Estimated by a model fitted to DFT

surrogate HSE06 gives the +2 state of Si-site Sr with an adjacent Si vacancy in SiC in F-43m (3C) a long-range migration barrier of 5.28 eV.
ML-estimated HSE06 predicts that Hf migration by the vacancy mechanism in CdTe in F-43m (zinc-blende, on Cd's site, paired with a vacancy of Cd, charge -2) has a hopping barrier for long-range diffusion of 1.48 eV.